Surrogate-model predictions

Within ML-HSE06, interstitial F beside a F_i interstitial in zinc-blende GaAs is found to have a binding energy for all-neutral constituents of 1.24 eV.
A substitutional C impurity at the Te site paired with interstitial vanadium in sphalerite-type CdTe was studied in ML-HSE06 (remark: shallow levels aren't counted), where its trap level E$_t$ − E$_v$ (-/0) equals 1.1 eV.
Si atom at an interstitial site [+2] in ZrO2 (monoclinic) was studied in ML-HSE06, where its energy barrier for diffusion (excluding formation) equals 2.67 eV.
Within surrogate HSE06, a Sn atom occupying a Ga site paired with an extra, interstitial Li atom in β-Ga2O3 is found to have a binding energy (positive if they attract) (Sn_Ga(+1) + Li_i(+1) → Sn_Ga–Li_i(+2)) of -0.39 eV.
A nearest-neighbor pair of a copper interstitial and a chlorine atom at an interstitial site in silicon was studied in ML-HSE06, where its complex binding energy with E_F at the conduction band's bottom equals 0.88 eV.
Interstitial F diffusion in Cu2O [Pn-3m] (cuprite, charge +1) was studied in ML-predicted HSE06, where its migration barrier equals 1.35 eV.
One Re atom in place of a host B atom and the Li-on-B substitution side by side in cubic BN was studied in ML-HSE06, where its binding energy (attraction positive) for Li_B(-2) + Re_B(+2) → Li_B–Re_B(0) equals 3.03 eV.
Substitutional Cl on the As site as a nearest neighbour of interstitial Be in zinc-blende AlAs was studied in surrogate HSE06 (remark: shallow levels aren't counted), where its ε(+1/0) referenced to the valence band edge equals 1.39 eV.
The nearest-neighbour pair of the Ta_In substitutional defect and substitutional Zr on the In site in bixbyite In2O3 was studied in estimated HSE06, where its equilibrium binding energy at the conduction band's bottom equals -0.57 eV.
A vacant N site paired with interstitial C in wurtzite GaN [P63mc] was studied in surrogate HSE06, where its charge-conserving binding energy for v_N(+1) + C_i(+2) → v_N–C_i(+3) equals 0.58 eV.
A complex of Be in place of one Al atom and Hf replacing an Al atom in α-Al2O3 was studied in ML-HSE06, where its complex binding energy with E_F at the conduction band's bottom equals -0.05 eV.
Within ML-predicted r2SCAN, S interstitial carrying total charge +1 in WSe2 [P63/mmc] (bulk 2H) is found to have a migration energy of 1.01 eV.